Machine-learning estimates, not calculations

| Crystal | Method | Ideal work of separation [J m⁻²] |
|---|---|---|
| Im-3m Ta(110) on I4/mmm SrGa4(101) | ML-estimated r2SCAN+rVV10 | 3.21 |